# Estimates from a network trained on simulations for possibly hypothetical materials (not calculations)

HfSnTe3 [#62] was studied in ML-r²SCAN+rVV10 (remark: without LO-TO splitting), where its highest Γ-point phonon frequency equals 189 cm⁻¹.